Wherever a method is named below, the value is a machine-learned estimate of what it would give, not a calculation or measurement. Some random noise has been added.

For the relaxed film-substrate work of separation for Ni(001) bonded to RuO2(110) (rutile structure) with 5.1 atoms/nm² of N in between (remark: not checked against measurements), the ML-predicted r2SCAN value is 1.58 J/m2.
Evaluating the relaxed work of separation (impurity left on the energetically preferred surface) for the Rh(001)/polar orthorhombic hafnia-type HfO2(100) boundary decorated with N impurities at 8.9e14 cm⁻² (remark: not checked against measurements) with ML-predicted r2SCAN gives 0.40 J/m².
The separation energy per unit area (after relaxation, impurity kept on the side that minimizes the energy) for the Rh(001)/ThO2(111) (fluorite structure) interface with 1.1e15 H atoms per square centimetre (remark: this method failed a lab check: a work of adhesion's change between two substrates), according to ML-predicted r2SCAN+rVV10, is 1.0 J/m2.
[ML-predicted r2SCAN] The relaxed film-substrate work of separation for Mo(110) deposited over 1 ML of H on Hf-ended SrHfO3(101) (orthorhombic perovskite structure) (remark: not checked against measurements) is 0.2 J/m².
In the case of Au(111) on SnO2(101) (rutile structure) with 3.7e14 atoms/cm² of C between them (remark: this method failed a lab check: a work of adhesion's change between two substrates), the interfacial work of separation from ML-predicted r2SCAN+rVV10 is about 0.4 J/m².
